# ML estimates for materials that may not exist (not calculations)

orthorhombic Ag1 Ir10 Sr1 (Pmmm) was studied in ML-r²SCAN, where its ε″(633 nm) equals 30.
orthorhombic Co1 Rh1 Y6 (Pmn2<sub>1</sub>) was studied in ML-r²SCAN, where its ε″(633 nm) equals 19.
Within ML-r²SCAN, orthorhombic As1 P3 Y4 (Cmmm) is found to have an ε″(633 nm) of 10.
Within ML-r²SCAN, rhombohedral Ag6 Pd7 (R-3m) is found to have an ε″(633 nm) of 16.